Values estimated by a neural network (not calculations)

Task: estimate the ML-DFT-r2SCAN result for Hf4GeN2 in Cmcm.
Answer: electron-phonon resistivity at 300 K 55 micro-ohm cm

Task: estimate the ML-DFT-r2SCAN result for SrLaTl2Zn in I4/mmm.
Answer: electron-phonon resistivity at 300 K 66 micro-ohm cm

Q: What does ML-DFT-r2SCAN give for YCd2Sn in P4/mmm?
A: The electron-phonon resistivity at 300 K is 12.8 micro-ohm cm.

Q: What does ML-DFT-r2SCAN give for YRh4Si6 in I-42m?
A: The electron-phonon resistivity at 300 K is 64 micro-ohm cm.

Task: estimate the ML-DFT-r2SCAN result for Ti30Bi6AsC20 in P63mc.
Answer: electron-phonon resistivity at 300 K 52 micro-ohm cm

Q: What does ML-DFT-r2SCAN give for Fe3Pt2Al in P2/m?
A: The electron-phonon resistivity at 300 K is 12.3 micro-ohm cm.

Q: What does ML-DFT-r2SCAN give for Ti6N5 in C2/m?
A: The electron-phonon resistivity at 300 K is 40.4 micro-ohm cm.

Task: estimate the ML-DFT-r2SCAN result for MgTi2O4 in R3m.
Answer: electron-phonon resistivity at 300 K 67 micro-ohm cm

Q: What does ML-DFT-r2SCAN give for CaMg3Cu4Sn4 in Pm-3m?
A: The electron-phonon resistivity at 300 K is 11.1 micro-ohm cm.

Task: estimate the ML-DFT-PBEsol result for Ta2Sn in I4/mcm.
Answer: electron-phonon resistivity at 300 K 78 micro-ohm cm

Q: What does ML-DFT-r2SCAN give for Ta2CuSi in Amm2?
A: The electron-phonon resistivity at 300 K is 23.1 micro-ohm cm.

Q: What does ML-DFT-r2SCAN give for HoPtP in P63/mmc?
A: The electron-phonon resistivity at 300 K is 35.6 micro-ohm cm.